Estimates, from a fitted model

Hi all, just a reminder that the ML-estimated optical dielectric constant of MgBi$_{0.1}$Sb$_{1.9}$Te$_4$ is 18.